Estimates from a network trained on simulations for materials that may not exist (not calculations)

We ran ML-r²SCAN on a PdCu contact on 6H-SiC(000$\bar{1}$) and found that its interface energy is 0.87 J/m^2.

We ran ML-r²SCAN on V$_{12}$CN$_3$ in #3 and found that its estimated band gap is 0.00 eV.

We ran ML-r²SCAN on largely disordered Co in contact with a-HfO$_2$, with 4.5 O/nm² at the interface (remark: a learned potential made the glass) and found that its unrelaxed W$_{ad}$ is 2.50 J/m^2.

When K$_4$NiP$_2$S$_8$ in #2 (evaluated at temperature T = 300 K) is calculated with ML-r2SCAN+rVV10, the monoisotopic lattice thermal conductivity is 0.67 W m-1 K-1.

We ran ML-r²SCAN on the (02$\bar{1}$) surface plane of C$_{13}$H$_{14}$N$_2$O$_6$ in #1 and found that its E$_{vac}$ − E$_{VBM}$ is 5.76 eV.

We ran ML-r²SCAN on Br in Pt at 700 K and found that its free energy of grain boundary segregation is -0.96 eV.

We ran ML-r2SCAN+rVV10 on amorphous Sb24As6Se70 (remark: a learned potential made the glass) and found that its formation energy is -0.08 eV/atom.

When Sr$_2$Gd$_2$O$_5$ in #99 is calculated with ML-HSE06, on the structure from r2SCAN, the optical dielectric constant ε$_∞$ calculated with HSE06 is 3.47.

When TiMoRe$_2$ in #139 is calculated with ML-r²SCAN, the ΔH$_f$ is -0.32 eV/atom.

When Li$_3$Ca$_{29}$La$_2$NpO$_{36}$ in #8 is calculated with ML-HSE, the ΔH$_f$ is -2.96 eV/atom.

We ran ML-r2SCAN+rVV10 on a learned potential's paths on cadmium diffusing interstitially in CdIn$_2$Te$_4$ (cadmium indium telluride) in #82 (ion charge: 2, path: the easiest) and found that its diffusion barrier is 0.79 eV.

When a Zr$_2$Ni contact on GaAs(100) is calculated with ML-r²SCAN, the interface energy is -0.53 J/m^2.

We ran an ML model of a dielectric-dependent hybrid + spin-orbit coupling on Ba$_{0.5}$Pb$_{0.5}$SnO$_3$/LaAl$_{0.25}$Y$_{0.75}$O$_3$, (001) orientation, at the in-plane lattice constant of BaZr$_{0.5}$Sn$_{0.5}$O$_3$ (remark: this method failed a lab check) and found that its valence band offset (Ba$_{0.5}$Pb$_{0.5}$SnO$_3$ relative to LaAl$_{0.25}$Y$_{0.75}$O$_3$) is -0.10 eV.

We ran ML-r²SCAN on YPt2Sn in Cmcm and found that its plasma energy ħω_p is 4.20 eV.

When ordered CaZr$_{0.5}$Ti$_{0.5}$N$_2$ in #99 is calculated with ML-r²SCAN, the ΔH$_f$ is -1.61 eV/atom.

We ran ML-r2SCAN+rVV10 on the (10-17) surface of Y4Se2S in R-3m and found that its vacuum work function is 2.90 eV.

We ran ML-r2SCAN+rVV10 on KHg$_2$InSe$_4$ in #139 and found that its hole effective mass m$_p$* is 0.86 m_e.

We ran ML-r²SCAN on melt-quenched amorphous Si$_{20.9}$La$_{7.4}$Ta$_{5.4}$O$_{66.3}$ (remark: a learned potential made the glass) and found that its formation energy is -3.10 eV/atom.

When selenium replacing phosphorus in Si$_3$P$_4$ in #215 is calculated with ML-r2SCAN with HSE06 band edges (remark: further charges may be stable), the E(+1/0) - E$_{VBM}$ is 0.92 eV.

We ran ML-r²SCAN on La$_2$Ru$_3$ in #186 and found that its plasma energy ħω_p is 2.14 eV.

We ran ML-r2SCAN+rVV10 on melt-quenched amorphous tellurium-selenium (62 at.% Te and 38 at.% Se) (remark: a learned potential made the glass) and found that its density (d) is 5.34 g/cm3.

When amorphous Co55La45 oxide is calculated with ML-r2SCAN with HSE06's shift (remark: a learned potential made the glass; this method failed a lab check), the estimated Tauc gap energy E$_T$ is 3.99 eV.

We ran ML-r²SCAN on silver containing dissolved manganese at 650 kelvin and found that its free energy of grain boundary segregation is -0.01 eV.

When melt-quenched amorphous Ti$_{23.1}$Si$_{11.9}$O$_{54.5}$N$_{10.4}$ is calculated with ML-r²SCAN (remark: a learned potential made the glass), the static relative permittivity is 16.9.

When the (102) surface plane of AgPdTe$_2$ in #138 is calculated with ML-r²SCAN, the surface energy is 0.34 J/m^2.

When P21 HfZrO4(001) [ferroelectric hafnia (100)] on P43212 Y2Ge2O7(001) is calculated with ML-r2SCAN+rVV10 with HSE06 band edges, the valence band offset (HfZrO$_4$ relative to Y$_2$Ge$_2$O$_7$) is 0.54 eV.

When Nb3Au on InGaP2(001) is calculated with ML-r2SCAN with HSE06 band edges (remark: this method failed a lab check), the E$_c$ − E$_F$ at the interface is 0.78 eV.

When C4O2F12 in P21/c is calculated with ML-r2SCAN+rVV10, the bulk modulus is 11.8 GPa.

We ran ML-r²SCAN on Ga$_4$O$_5$ in #7 and found that its static relative permittivity is 13.8.

We ran ML-r2SCAN+rVV10 on melt-quenched amorphous titanium-carbon-hydrogen (31 at.% Ti, 64 at.% C and 5 at.% H, mass density 2.841 g cm⁻³) (remark: a learned potential made the glass) and found that its Young's modulus is 362 GPa.

We ran ML-r²SCAN on Cs$_4$Te$_2$Se$_3$O in #6 and found that its electronic dielectric permittivity ε$_{el}$ (r2SCAN meta-GGA) is 4.93.

We ran ML-r2SCAN+rVV10 on melt-quenched amorphous silicon-antimony-tellurium (23 at.% Si, 57 at.% Sb and 20 at.% Te) (remark: a learned potential made the glass) and found that its Young's modulus is 33.3 GPa.